Estimated by a model fitted to DFT

According to ML-estimated r²SCAN+rVV10, a hexagonal VB2 (10-11)/defect chalcopyrite ZnAl2Se4 (100) stack (remark: this method failed a lab check: work of separation) has a work of separation of 0.7 J/m².